Rough figures, taken from calculations and perturbed at random

Calculations on Sc substituting for Hf neighboring Ba substituting for Hf in m-HfO2 with approximate HSE (remark: the host may rearrange around Ba_Hf–Sc_Hf(-1)) yield a transition level above valence band (-1/-3) of 2.22 eV.